{"formula": "Ta5Ti3TlC4S8", "sg": "R3m", "case": "neutral titanium vacancy (V_Ti), titanium chemical potential at its upper limit", "xc": "ML-DFT-r2SCAN", "defect formation energy [eV]": 5.32}